Estimated by a model fitted to DFT

Crystal	Space group	Case	Theory	Binding energy of the -3 complex [eV]
anatase TiO2	I41/amd	K on Ti's site next to Si on Ti's site	surrogate HSE06	0.57